ML-r2SCAN predicts that the Y3Ta/a-HfO2 interface (remark: a learned potential made the glass) has a unrelaxed work of separation of 3.77 J/m².
ML-r²SCAN with HSE06 band edges predicts that a Ca dopant on a Sr site (Ca_Sr) in GaCuSr2O3S [P4/nmm, no. 129] (in the growth that favours it most) (remark: further charges may be stable) has a formation energy with Fermi level in mid gap of 0.25 eV.
ML-PBEsol predicts that K18In17VP36 [Pm, no. 6] has a bulk modulus of 32.5 GPa.
ML-r²SCAN with hybrid band edges predicts that amorphous Y0.9Hf0.1O1.55 on GaSb (remark: a learned potential made the glass; this method failed a lab check) has an electron barrier of 2.09 eV.